Estimates, from a fitted model

Each compound, then its ML-estimated band gap [electron volts]
Hf2 K1 N3 is 2.43
H2S0.8Se0.2 is 4.11
Ba2 Mo1 O5 is 3.48
Ti4K0.18Tl1.82O9 is 2.84
Ag1 Ge1 In1 Se4 is 1.69
Ca3 O2 Te1 is 3.65
Yb1.95Dy0.05Te3 is 0.79
Sb1.99Ni0.01S3 is 1.69